Estimated by a model fitted to DFT

## ordered Hf₀.₅Zr₀.₅O₂ in Pc, complex formed by an In atom occupying a Hf lattice site and Li at an interstitial site, alloy in an ordered configuration
ML-hybrid DFT (HSE06) results
binding energy (positive means attraction) for In_Hf (q = 0) + Liᵢ (q = +1) → (In_Hf-Liᵢ) (q = +1): 0.21 eV

## cubic scandium sesquioxide, complex formed by a Mg atom occupying a Sc lattice site and a Re atom occupying a Sc lattice site
ML-hybrid DFT (HSE06) results
binding energy (positive means attraction) for neutral defects: 3.89 eV

## m-hafnium(IV) oxide, complex formed by a P atom occupying a Hf lattice site and Li at an interstitial site
ML-predicted hybrid DFT (HSE06) results
binding energy (positive means attraction) for neutral defects: 2.56 eV

## rutile (titanium(IV) oxide), complex formed by a C atom occupying a Ti lattice site and a Lu atom occupying a Ti lattice site
estimated hybrid DFT (HSE06) results
binding energy (positive means attraction) for C_Ti (q = +1) + Lu_Ti (q = 0) → (C_Ti-Lu_Ti) (q = +1): 0.73 eV

## gallium monoarsenide (GaAs), complex formed by an In atom occupying a Ga lattice site and Na at an interstitial site
estimated hybrid DFT (HSE06) results
binding energy (positive means attraction) for In_Ga (q = 0) + Naᵢ (q = +1) → (In_Ga-Naᵢ) (q = +1): 0.04 eV

## h-boron nitride in P6₃/mmc, complex formed by a F atom occupying a N lattice site and a Re atom occupying a B lattice site
ML-hybrid DFT (HSE06) results
binding energy (positive means attraction) for F_N (q = 0) + Re_B (q = 0) → (F_N-Re_B) (q = 0): 3.45 eV

## β-trisilicon tetranitride in P6₃/m, complex formed by a Si antisite on the N site and Na at an interstitial site
estimated hybrid DFT (HSE06) results
binding energy (positive means attraction) for Si_N (q = +1) + Naᵢ (q = +1) → (Si_N-Naᵢ) (q = +2): -0.56 eV

## monoclinic zirconium(IV) oxide in P2₁/c, complex formed by an Y atom occupying a Zr lattice site and a vacant Zr site
estimated hybrid DFT (HSE06) results
binding energy (positive means attraction) for neutral defects: 0.03 eV

## α-aluminum(III) oxide, complex formed by a Ca atom occupying an Al lattice site and a Si atom occupying an O lattice site
estimated hybrid DFT (HSE06) results
binding energy (positive means attraction) for Ca_Al (q = -1) + Si_O (q = -1) → (Ca_Al-Si_O) (q = -2): -0.14 eV

## argutite (germanium(IV) oxide), complex formed by a C atom occupying an O lattice site and a Sc atom occupying a Ge lattice site
ML-hybrid DFT (HSE06) results
binding energy (positive means attraction) for neutral defects: 1.76 eV

## hexagonal lanthanum sesquioxide, complex formed by a Be atom occupying a La lattice site and Mn at an interstitial site
surrogate hybrid DFT (HSE06) results
binding energy (positive means attraction) for Be_La (q = -2) + Mnᵢ (q = -1) → (Be_La-Mnᵢ) (q = -3): 0.9 eV

## diamond cubic Si in Fd-3m, Sn on Si's site next to interstitial Mn
estimated hybrid DFT (HSE06) results
binding energy (positive means attraction) for Fermi level at the conduction band minimum: 0.1 eV

## aluminium nitride (AlN), complex formed by H at an interstitial site and Mn at an interstitial site
ML-predicted hybrid DFT (HSE06) results
binding energy (positive means attraction) for neutral defects: 2.37 eV

## wurtzite BeO in P63mc, Hf on Be's site next to interstitial Cl
estimated hybrid DFT (HSE06) results
binding energy (positive means attraction) for Hf_Be (q = 0) + Clᵢ (q = -1) → (Hf_Be-Clᵢ) (q = -1): 2.17 eV

## hafnium(IV) silicate (HfSiO₄) in I4₁/amd, complex formed by a Mg atom occupying a Hf lattice site and a P atom occupying a Si lattice site
ML-predicted hybrid DFT (HSE06) results
binding energy (positive means attraction) for Mg_Hf (q = 0) + P_Si (q = +1) → (Mg_Hf-P_Si) (q = +1): 0.35 eV

## germanium (Ge), complex formed by K at an interstitial site and Li at an interstitial site
ML-estimated hybrid DFT (HSE06) results
binding energy (positive means attraction) for Kᵢ (q = +1) + Liᵢ (q = +1) → (Kᵢ-Liᵢ) (q = +2): -0.16 eV